Estimates, from a fitted model

# ML-estimated forbidden gap [eV]; ML-estimated Debye temperature θ_D [kelvin]; ML-estimated formation enthalpy [eV atom⁻¹]; ML-estimated incompressibility [GPa]; ML-estimated total thermal conductivity [W/(m K)]
KBiTe$_{2}$ (R$\bar{3}$m) = 0.62, 166, -0.61, 29, 0.80
Mn$_{2}$TeMoO$_{7}$ = 3.05, 310, -1.82, 57, 1.38
RbHgAs = 0.17, 159, -0.39, 29, 1.43
K$_{2}$ZnSi$_{3}$Te$_{8}$ = 1.68, 152, -0.51, 18, 0.76
Nb$_{0.5}$Ta$_{1.5}$Ni$_{3}$S$_{8}$ = 0.86, 280, -0.83, 35, 2.81
KTbSe$_{2}$ (R$\bar{3}$m) = 3.02, 236, -2.00, 39, 2.73
Ba$_{0.9535}$Cd$_{0.0465}$Te = 3.09, 167, -1.95, 33, 2.45
Nd$_{0.6}$Bi$_{0.4}$PO$_{4}$ (I4$_{1}$/amd) = 4.61, 393, -2.79, 100, 1.89